The numbers that follow are not calculations or measurements: all are machine-learned estimates of what the specified method would give. Some random noise has been added.

Going by ML-HSE06, the association energy (energy released on pairing, with all species neutral) for a substitutional In atom as a nearest neighbour of Nb on the Si sublattice in silicon should be 1.9 eV.
If ML-HSE06 is used for the Co interstitial trapped by a cluster of two Be substituted next to a vacancy in Si (remark: all defects neutral), the resulting incremental interstitial binding energy is about 2.3 eV.
Property: neutral-pair binding energy; system: the nearest-neighbour pair of Sc on a host lattice site and an interstitial Cl atom in silicon; ML-HSE06 value: about 2.1 eV.
For a complex of Ru substituting for Si and one B atom in place of a host Ge atom at nearest-neighbour separation in SiGe, ordered as zinc blende (the real alloy is random), the binding energy (drop in energy from two distant neutral defects to one neutral pair) at the ML-HSE06 level of theory is -0.2 eV.
